Estimated by a model fitted to DFT

| Crystal | Method | Remark | Work of separation [J/m²] |
|---|---|---|---|
| cubic LaPd3(100)/body-centered cubic lithium(110) interface | estimated r²SCAN+rVV10 | - | 2.87 |
| hexagonal magnesium(0001)/orthorhombic niobium monoboride (111) interface | estimated r²SCAN+rVV10 | - | 2.53 |
| P-6m2 TaN(10-10) on I41/amd Mo2N(001) | estimated r²SCAN+rVV10 | - | 4.34 |
| cubic ZrRu(110)/cubic scandium dodecaboride (110) interface | estimated r²SCAN+rVV10 | - | 4.43 |
| cubic lanthanum tristannide (110)/cubic zirconium nitride (100) interface | estimated r²SCAN+rVV10 | - | 1.45 |
| hexagonal magnesium(10-10)/tetragonal hafnium dihydride (112) interface | estimated r²SCAN+rVV10 | - | 1.74 |
| B2 NdCd(110)/orthorhombic calcium bromide (110) interface | estimated r²SCAN+rVV10 | this method failed a lab check: work of separation | 0.48 |
| P42/mnm CoGa3(111) on Pm-3m PdCu3(111) | estimated r²SCAN+rVV10 | - | 2.7 |